Calculated results with some random noise added

We ran approximate HSE06 hybrid DFT on the complex formed by F incorporated on the O sublattice and an O monovacancy in cubic Y₂O₃ (Ia3̄) (remark: F_O–v_O(-1) has rearranged away from the named sites) and found that its binding energy (positive if they attract) (F_O(-1) + v_O(0) → F_O–v_O(-1)) is 0.25 eV.
We ran approximate HSE06 hybrid DFT on Cl incorporated on the C sublattice in 4H-SiC and found that its transition level below conduction band (+3/+2) is 1.45 eV.
When the complex formed by Ga incorporated on the Zn sublattice and Mg incorporated on the Zn sublattice in wurtzite ZnO (P6₃mc) is calculated with approximate HSE06 hybrid DFT, the binding energy (positive if they attract) (between neutral defects) is 0.01 eV.
When the complex formed by W incorporated on the In sublattice and Zn on the Ga site in InGaZnO₄ (P2/m) (ordered alloy structure) is calculated with approximate HSE06 hybrid DFT, the binding energy (positive if they attract) (W_In(+2) + Zn_Ga(-1) → W_In–Zn_Ga(+1)) is 1.26 eV.